Machine-learning estimates, not calculations

Q: What does ML-predicted r2SCAN+rVV10 give for hexagonal MgB2 (10-10) deposited on face-centered cubic Al (111)?
A: The interfacial work of separation is 3.05 J/m^2.

Q: What does ML-predicted r2SCAN+rVV10 give for cubic TaN (100) deposited on orthorhombic NiSi (011)?
A: The interfacial work of separation is 2.37 J/m^2.

Task: estimate the ML-predicted r2SCAN+rVV10 result for orthorhombic SrZnO2 (100) deposited on cubic CdF2 (111).
Answer: interfacial work of separation 0.83 J/m^2

Q: What does ML-predicted r2SCAN+rVV10 give for bct In (110) deposited on rhombohedral RbTmO2 (10-11) (remark: this method failed a lab check: work of separation)?
A: The interfacial work of separation is 0.43 J/m^2.

Task: estimate the ML-predicted r2SCAN+rVV10 result for rhombohedral KLaTe2 (10-11) deposited on cubic C (111).
Answer: interfacial work of separation 1.82 J/m^2

Task: estimate the ML-predicted r2SCAN+rVV10 result for Fm-3m Ag(111) on P-6m2 GaSe(0001) (remark: this method failed a lab check: work of separation).
Answer: interfacial work of separation 0.53 J/m^2

Task: estimate the ML-predicted r2SCAN+rVV10 result for Re(0001) on YF3(111) (β-YF3 structure) (remark: this method failed a lab check: a work of adhesion's change between two substrates).
Answer: interfacial work of separation 0.66 J/m^2

Q: What does ML-predicted r2SCAN+rVV10 give for TiSi2 (010) [Cmcm] deposited on rhombohedral NaLuS2 (10-14) (remark: this method failed a lab check: work of separation)?
A: The interfacial work of separation is 1.1 J/m^2.

Task: estimate the ML-predicted r2SCAN+rVV10 result for rhombohedral PdCoO2 (0001) deposited on cubic BaO (100) (remark: this method failed a lab check: work of separation).
Answer: interfacial work of separation 1.66 J/m^2

Q: What does ML-predicted r2SCAN+rVV10 give for tetragonal Sr2Nb5O9 (001) deposited on tetragonal SrS2 (112) (remark: this method failed a lab check: work of separation)?
A: The interfacial work of separation is 1.05 J/m^2.

Task: estimate the ML-predicted r2SCAN+rVV10 result for α-Ti3SiC2 (0001) deposited on cubic CeO2 (110) (remark: this method failed a lab check: work of separation).
Answer: interfacial work of separation 3.39 J/m^2

Q: What does ML-predicted r2SCAN+rVV10 give for hexagonal Ru (10-10) deposited on AlB2-type YbSi2 (10-11)?
A: The interfacial work of separation is 4.02 J/m^2.

Q: What does ML-predicted r2SCAN+rVV10 give for Pt(111) on WO2(111) (tugarinovite structure) (remark: this method has passed no lab check, and failed one on pairs that react)?
A: The interfacial work of separation is 2.26 J/m^2.

Task: estimate the ML-predicted r2SCAN+rVV10 result for Sb(0001) on SrO(110) (rock salt structure) (remark: this method failed a lab check: a work of adhesion's change between two substrates).
Answer: interfacial work of separation 0.72 J/m^2

Task: estimate the ML-predicted r2SCAN+rVV10 result for Ce(001) on YAlO3(100) (orthorhombic perovskite structure) (remark: this method failed a lab check: a work of adhesion's change between two substrates).
Answer: interfacial work of separation 1.62 J/m^2

Task: estimate the ML-predicted r2SCAN+rVV10 result for cubic spinel ZnAl2S4 (100) deposited on rhombohedral BaTiF6 (10-10).
Answer: interfacial work of separation 0.6 J/m^2